Task: estimate the ML-r²SCAN+U result for a neutral vacant manganese site (VMn) in MnGePd₆ in No. 148 (μ_Mn at the Mn-rich limit).
Answer: ΔEf 2.31 eV

Q: What does ML-r²SCAN give for a neutral Fe vacancy in Y6Fe3Pt in P21/m (Fe-rich)?
A: The ΔEf is 0.53 eV.